Cs3GdGe2O7 (P63/mcm)
functional: ML-DFT (r2SCAN)
electron band mass: 0.46 mₑ

Ba3MgPtO6 (R-3c)
functional: ML-DFT (r2SCAN)
electron band mass: 6.0 mₑ

Cs5Nb2Se4Cl9 (Immm)
functional: ML-r2SCAN+rVV10
electron band mass: 4.3 mₑ

LuPO4 (Cmcm)
functional: ML-r2SCAN+U
electron band mass: 0.51 mₑ

B2H8C12IBrO4 (C2/c)
functional: ML-r2SCAN+rVV10
electron band mass: 4.6 mₑ

Ba2AlNbO6 (Pmc21)
functional: ML-DFT (r2SCAN)
electron band mass: 1.44 mₑ

MnPdS4 (Imma)
functional: ML-DFT (r2SCAN)
electron band mass: 0.54 mₑ

Sr3H6Se2S4 (P21/m)
functional: ML-r2SCAN+rVV10
electron band mass: 0.66 mₑ

Fr4La3Sn3Pb2S12 (P-1)
functional: ML-r2SCAN+rVV10
electron band mass: 1.69 mₑ

Ba5Al2As6 (Pbam)
functional: ML-r2SCAN+rVV10
electron band mass: 0.49 mₑ

Cu3Ni2Fe2O8 (P-1)
functional: ML-r2SCAN+U
electron band mass: 6.1 mₑ

Sr3B7O13F (R3c)
functional: ML-DFT (r2SCAN)
electron band mass: 0.62 mₑ

KCo5S8 (C2/m)
functional: ML-DFT (r2SCAN)
electron band mass: 2.06 mₑ

C17H17NO2S (P21)
functional: ML-r2SCAN+rVV10
electron band mass: 6.9 mₑ

Sr2PaCu3O6 (P4/mmm)
functional: ML-DFT (r2SCAN)
electron band mass: 1.97 mₑ

Mg2VN3 (Cmc21)
functional: ML-DFT (r2SCAN)
electron band mass: 1.43 mₑ

Y3TlP2IrRu6O26 (P-1)
functional: ML-DFT (r2SCAN)
electron band mass: 7.9 mₑ

Ba2ScCl7 (P21)
functional: ML-r2SCAN+rVV10
electron band mass: 9.2 mₑ

C4H4FN3O (P21/c)
functional: ML-r2SCAN+rVV10
electron band mass: 4.5 mₑ

Sr2BN2Cl (P21/m)
functional: ML-DFT (r2SCAN)
electron band mass: 0.45 mₑ

TlInSiS4 (P2/c)
functional: ML-r2SCAN+rVV10
electron band mass: 0.75 mₑ

La3Sc3NbIO16 (P21)
functional: ML-r2SCAN+U
electron band mass: 2.8 mₑ

BaSbAsO6 (P312)
functional: ML-DFT (r2SCAN)
electron band mass: 0.47 mₑ

Ba2Ga2O5 (Imma)
functional: ML-DFT (r2SCAN)
electron band mass: 0.34 mₑ